All values below are estimates from a machine-learned model of what the named method would give, not calculations or measurements. Some random noise has been added.

We report the ML-predicted HSE06 pair stabilization energy (energy saved by combining two neutral defects into a neutral complex) for the Li_Ge substitutional defect and one Mo atom in an interstitial position side by side in Ge as 2.5 eV.
ML-predicted HSE06 | the Nb interstitial held at the vacancy-centred NV cluster in silicon | interstitial trapping energy (energy before capture minus energy after, neutral charge states throughout) | 3.3 eV
Turning to the nearest-neighbour configuration of an extra Fe atom on the monolayer and P substituting for Se in monolayer WSe2, the ML-predicted HSE06 binding energy (neutral pair relative to its separate neutral parts, positive if bound) amounts to 1.6 eV.
When Au(111) deposited over Al at a dose of 1.3e15 cm^-2 on TiSi(001) (FeB structure) (remark: not checked against measurements) is treated with ML-predicted r2SCAN, the relaxed adhesion energy (work per area to split the interface, minimized over which surface keeps the impurity) is 1.5 J/m².
According to ML-predicted HSE06, the sequential binding energy (energy with which the preformed neutral cluster holds one further neutral interstitial) for an interstitial N atom added to a vacancy decorated with one N on adjacent substitutional sites in germanium equals 3.42 eV.
Within ML-predicted r2SCAN, the interface segregation energy (referenced to the dopant inside the semiconductor, negative if the best interface site attracts it) for the NbN/Si(001) interface with substitutional C on the Si site (remark: an idealized interface) comes to -0.2 eV.
For the HfGe/Si(001) interface with substitutional Ge on the Si site (remark: an idealized interface), ML-predicted r2SCAN gives the best-site segregation energy (interface minus semiconductor interior) as 0.0 eV.
